| Compound | Space group | Case | Functional | Remark | Result |
|---|---|---|---|---|---|
| LiEu$_{4}$Al$_{3}$N$_{6}$ | Im-3m | Eu–Li antisite pair, charge: 0 | ML-r²SCAN | - | formation energy of a close antisite pair 1.37 eV |
| PdZn/CdSe(000-1) Schottky junction | - | - | ML-r²SCAN | - | interfacial energy 0.86 J m⁻² |
| Nb$_{3}$Ge(110)/MgS(100) | - | - | ML-r²SCAN+rVV10 with HSE06 band edges | this method failed a lab check | φ$_{Bn}$ 0.72 eV |
| SrCaPd4In2 | P-6m2 | - | ML-r²SCAN | - | intrinsic resistivity at 300 K 11.3 micro-ohm cm |
| PbGeO$_{3}$/Ba$_{0.5}$Sr$_{0.5}$Hf$_{0.75}$Ti$_{0.25}$O$_{3}$ interface on a (001) SrTiO$_{3}$ substrate | - | - | an ML model of a dielectric-dependent hybrid + SOC | this method failed a lab check | ΔE$_{v}$ (PbGeO$_{3}$ relative to Ba$_{0.5}$Sr$_{0.5}$Hf$_{0.75}$Ti$_{0.25}$O$_{3}$) 0.97 eV |
| Ac$_{2}$RuMnO$_{6}$ | Pmmm | at 300 K | ML-r²SCAN+U | - | lattice thermal conductivity κ$_{pure}$ of isotopically pure material 2.87 W/m-K |
| body-centered cubic Al | - | dilute solid solution of magnesium | ML-r²SCAN | - | dissolution energy from the elemental solute 0.29 eV |
| BaAl2Te4 | Amm2 | (013) surface | ML-r²SCAN+rVV10 | - | ionization potential 5.46 eV |
| MnScMoO$_{4}$ | Imma | at 300 K | ML-r²SCAN+U | - | lattice thermal conductivity κ$_{pure}$ of isotopically pure material 17.6 W/m-K |
| ScSiTeSe$_{2}$ | P-1 | - | ML-r²SCAN+rVV10 | - | shear elastic modulus 17.5 GPa |
| La$_{2}$YIn$_{3}$Co$_{12}$ | P-62m | - | ML-HSE06 | - | predicted band gap 0.00 eV |
| a-Sn-In-Al-Ge-O (cation ratio Sn:In:Al:Ge = 40:35:20:5) | - | - | ML-r²SCAN+rVV10 | a learned potential made the glass | elastic modulus 122 GPa |
| Ba$_{4}$UAg$_{3}$BiBr$_{11}$ | P2$_{1}$ | - | ML-HSE06 | - | predicted band gap 1.33 eV |
| CdInGaTeSe3 | P1 | at 300 K | ML-r²SCAN+rVV10 | - | lattice thermal conductivity κ$_{pure}$ of isotopically pure material 3.6 W/m-K |
| a-Si-Y-O (cation ratio Si:Y = 72:28) | - | - | ML-r²SCAN | a learned potential made the glass | formation energy E$_{f}$ -3.15 eV/atom |
| ML PtS$_{2}$/TiSe$_{2}$ interface | - | - | ML-r²SCAN+rVV10 with HSE06 band edges | this method failed a lab check | φ$_{Bn}$ 1.18 eV |
| TaRhPb | F-43m | - | ML-r²SCAN | - | ion-clamped dielectric constant (r²SCAN) 20.2 |
| amorphous Si51Al40Y9 oxynitride with 22% N | - | - | ML-r²SCAN | a learned potential made the glass | predicted band gap including tail states 3.65 eV |
| Ca$_{2}$Mg(SO$_{3}$)$_{2}$·2H$_{2}$O | P-1 | - | ML-HSE06 | - | clamped-ion dielectric permittivity ε(∞) 2.70 |
| CaMnSiS$_{4}$ (010) surface | I222 | from the bulk band edges | ML-r²SCAN | - | ionization potential 6.24 eV |
| TiTe/6H-SiC(000-1) Schottky junction | - | - | ML-r²SCAN with HSE06 band edges | this method failed a lab check | φ$_{Bn}$ 1.00 eV |
| MgAl$_{4}$Te$_{7}$ (100) surface | C2 | - | ML-r²SCAN | - | ionization potential 5.57 eV |
| Nb$_{4}$O$_{5}$(100)/hexagonal MoTe$_{2}$(0001) interface | - | - | ML-r²SCAN+rVV10 | this method failed a lab check | separation work 1.12 J m⁻² |
| BaRaPH2 | P21/c | - | ML-r²SCAN+rVV10 | - | compression modulus 28.5 GPa |